The numbers that follow are not calculations or measurements: all are machine-learned estimates of what the specified method would give. Some random noise has been added.

For reference, the ML-estimated HSE binding energy (positive if bound) for neutral defects for the (La$_{Zn}$–H$_{i}$) defect complex in cubic zinc selenide is 1.20 eV.
The segregation energy per atom (most stable interface position minus a position inside the semiconductor) obtained with ML-estimated r²SCAN for a single indium atom replacing Si sitting between the Au (fcc) film and the Si(100) surface (remark: an idealized interface) is -0.9 eV.
In ML-estimated HSE, the binding energy (positive if they attract) (between neutral defects) associated with the (Te_As–Ag_i) defect complex in B3 aluminum arsenide is about -0.1 eV.
Based on ML-estimated r²SCAN, the dopant segregation energy (best interface site relative to the semiconductor interior, negative if the interface is preferred) for Y$_2$In (relaxed from COD 1539401) on SiGe(100) with a single copper interstitial at the interface (remark: an idealized interface) is estimated at -1.92 eV.
If you need the Eb (energy cost of separating the pair) for neutral pair from neutral constituents for a defect pair of sodium at an interstitial site and a vanadium-on-zinc substitution in zincblende zinc sulphide (F-43m), ML-estimated HSE gives 0.7 eV.
The short answer is that the ML-estimated r²SCAN dopant segregation energy (best interface site relative to the semiconductor interior, negative if the interface is preferred) for an interface between TaN (rock salt) and Si(111) containing silver at an interstitial site (remark: an idealized interface) is -1.41 eV.
Density functional theory with ML-estimated r2SCAN+rVV10 puts the interfacial work of separation (both surfaces relaxed, impurity retained by the one that binds it more strongly) for Sn(100) bonded to MoB$_2$(10-14) (rhombohedral MoB$_2$ type) with an amount of oxygen equivalent to 0.90 ML in between (remark: this method has passed no lab check, and failed one on pairs that react) at 1.2 J/m².
Result for Ni(001) on Ta-terminated TaN(0001) (ε-TaN structure) with an amount of carbon equivalent to 0.20 ML trapped beneath the film (remark: this method has passed no lab check, and failed one on pairs that react), ML-estimated r2SCAN+rVV10 level, interfacial work of separation: 5.4 J/m².
Q: What is the ML-estimated HSE total complex binding energy (summed formation energies of the neutral constituents minus that of the neutral cluster) for the Mg2NV complex in diamond-cubic Ge (Fd-3m)? A: about 4.0 eV.
With ML-estimated HSE, the overall cluster binding energy (all species neutral, positive when more stable than the fully separated parts) for the dopant-decorated vacancy N2C2V in α-Ge is 4.0 eV.
In the case of a single sulfur interstitial trapped by the dopant-decorated vacancy TeV in diamond cubic Si (Fd-3m), the neutral-interstitial binding energy from ML-estimated HSE is 4.3 eV.
Applied to a single hydrogen interstitial sitting between the LaSi film and the Ge(110) surface (remark: an idealized interface), ML-estimated r²SCAN gives the segregation energy (energy change on moving the dopant from inside the semiconductor to its most stable interface site) as -1.5 eV.
This section concerns a defect pair of a hafnium interstitial and a zinc interstitial in rutile (titanium dioxide), whose binding energy (positive if they attract) (between neutral defects) in ML-estimated HSE is about -0.68 eV.
